Output of a DFT surrogate (not simulated directly)

Formula & Functional & Remark & Result \\
\hline
AlAs0.6875P0.3125/AlP on GaAs0.625P0.375(001) & ML-HSE06+SOC & this method failed a lab check & valence band offset Ev(AlAs0.6875P0.3125) − Ev(AlP) 0.33 eV \\
In0.375Al0.625P0.9375Sb0.0625/ZnSe0.375Te0.625 on Si0.03Ge0.97(001) & ML-HSE06+SOC & this method failed a lab check & valence band offset Ev(In0.375Al0.625P0.9375Sb0.0625) − Ev(ZnSe0.375Te0.625) -0.46 eV \\
In0.3125Al0.6875As0.375P0.625/ZnS0.0625Se0.375Te0.5625 heterojunction on Ge(110) & ML-HSE06+SOC & this method failed a lab check & valence band offset Ev(In0.3125Al0.6875As0.375P0.625) − Ev(ZnS0.0625Se0.375Te0.5625) -0.40 eV \\
CdTe/CdSeS (S content 93.75%) heterojunction on In0.75Ga0.25Sb(001) & ML-HSE06+SOC & this method failed a lab check & valence band offset Ev(CdTe) − Ev(CdSe0.0625S0.9375) 0.76 eV \\
In0.1875Al0.125Ga0.6875As/MgSSe (Se content 75%) heterojunction on InAs(001) & ML-HSE06+SOC & this method failed a lab check & valence band offset Ev(In0.1875Al0.125Ga0.6875As) − Ev(MgS0.25Se0.75) 1.88 eV \\
AlAsSb (Sb content 43.75%)/Al0.3125Ga0.6875As0.625P0.375 heterojunction on GaAs(001) & ML-HSE06+SOC & this method failed a lab check & valence band offset Ev(AlAs0.5625Sb0.4375) − Ev(Al0.3125Ga0.6875As0.625P0.375) 0.46 eV \\
AlGaSb (Al content 68.75%)/InGaSb (In content 12.5%) heterojunction on GaSb(001) & ML-HSE06+SOC & this method failed a lab check & valence band offset Ev(Al0.6875Ga0.3125Sb) − Ev(In0.125Ga0.875Sb) -0.35 eV \\
Zn0.1875Mg0.8125S/ZnSe on Ge(110) & ML-HSE06+SOC & this method failed a lab check & valence band offset Ev(Zn0.1875Mg0.8125S) − Ev(ZnSe) -1.41 eV \\
InGaAs (In content 6.25%)/AlGaP (Al content 25%) heterojunction on GaAs0.125P0.875(001) & ML-HSE06+SOC & this method failed a lab check & valence band offset Ev(In0.0625Ga0.9375As) − Ev(Al0.25Ga0.75P) 0.88 eV \\
In0.0625Al0.9375N/Al0.375Ga0.625N on GaN(0001) & ML-HSE06+SOC & this method failed a lab check & valence band offset Ev(In0.0625Al0.9375N) − Ev(Al0.375Ga0.625N) -0.28 eV \\
Hg0.0625Cd0.9375S0.75Te0.25/InAs0.0625P0.6875Sb0.25 heterojunction on AlSb(110) & ML-HSE06+SOC & this method failed a lab check & valence band offset Ev(Hg0.0625Cd0.9375S0.75Te0.25) − Ev(InAs0.0625P0.6875Sb0.25) -0.71 eV \\
GaSb/Hg0.5Cd0.5S on InAs(110) & ML-HSE06+SOC & this method failed a lab check & valence band offset Ev(GaSb) − Ev(Hg0.5Cd0.5S) 1.39 eV \\
In0.3125Ga0.6875As0.3125Sb0.6875/GaSb on InAs(001) & ML-HSE06+SOC & this method failed a lab check & valence band offset Ev(In0.3125Ga0.6875As0.3125Sb0.6875) − Ev(GaSb) -0.11 eV \\
Cd0.0625Mg0.9375S0.75Te0.25/AlGaAs (Al content 25%) heterojunction on GaAs(001) & ML-HSE06+SOC & this method failed a lab check & valence band offset Ev(Cd0.0625Mg0.9375S0.75Te0.25) − Ev(Al0.25Ga0.75As) -1.04 eV \\
AlGaN (Al content 93.75%)/InGaN (In content 18.75%) heterojunction on In0.3125Ga0.6875N(0001) & ML-HSE06+SOC & this method failed a lab check & valence band offset Ev(Al0.9375Ga0.0625N) − Ev(In0.1875Ga0.8125N) -0.40 eV \\
InAlAs (In content 50%)/InP heterojunction on In0.1875Al0.8125As(001) & ML-HSE06+SOC & this method failed a lab check & valence band offset Ev(In0.5Al0.5As) − Ev(InP) 0.19 eV \\
In0.3125Ga0.6875As0.25Sb0.75/Al0.3125Ga0.6875Sb on AlAs0.625Sb0.375(110) & ML-HSE06+SOC & this method failed a lab check & valence band offset Ev(In0.3125Ga0.6875As0.25Sb0.75) − Ev(Al0.3125Ga0.6875Sb) 0.05 eV \\
InAlAs (In content 43.75%)/SiSn (Sn content 12.5%) heterojunction on Si0.375Ge0.625(001) & ML-HSE06+SOC & this method failed a lab check & valence band offset Ev(In0.4375Al0.5625As) − Ev(Si0.875Sn0.125) -0.17 eV \\
In0.375Ga0.625As0.3125P0.6875/AlPSb (Sb content 62.5%) heterojunction on GaAs(001) & ML-HSE06+SOC & this method failed a lab check & valence band offset Ev(In0.375Ga0.625As0.3125P0.6875) − Ev(AlP0.375Sb0.625) -0.57 eV \\
Si0.4375Ge0.53125Sn0.03125/In0.0625Al0.625Ga0.3125As heterojunction on Ge0.9Sn0.1(001) & ML-HSE06+SOC & this method failed a lab check & valence band offset Ev(Si0.4375Ge0.53125Sn0.03125) − Ev(In0.0625Al0.625Ga0.3125As) 0.62 eV \\
In0.1875Ga0.8125As0.875P0.125/In0.5Ga0.5As0.3125P0.6875 heterojunction on GaAs0.6P0.4(110) & ML-HSE06+SOC & this method failed a lab check & valence band offset Ev(In0.1875Ga0.8125As0.875P0.125) − Ev(In0.5Ga0.5As0.3125P0.6875) 0.24 eV \\
InGaAs (In content 6.25%)/In0.4375Al0.25Ga0.3125As0.4375P0.5625 heterojunction on GaAs(110) & ML-HSE06+SOC & this method failed a lab check & valence band offset Ev(In0.0625Ga0.9375As) − Ev(In0.4375Al0.25Ga0.3125As0.4375P0.5625) 0.33 eV \\
InGaAs (In content 6.25%)/AlGaAs (Al content 6.25%) heterojunction on In0.125Ga0.875As(110) & ML-HSE06+SOC & this method failed a lab check & valence band offset Ev(In0.0625Ga0.9375As) − Ev(Al0.0625Ga0.9375As) 0.03 eV \\
In0.4375Ga0.5625As/Hg0.0625Zn0.8125Mg0.125Te on InAs0.75P0.25(110) & ML-HSE06+SOC & this method failed a lab check & valence band offset Ev(In0.4375Ga0.5625As) − Ev(Hg0.0625Zn0.8125Mg0.125Te) 0.15 eV \\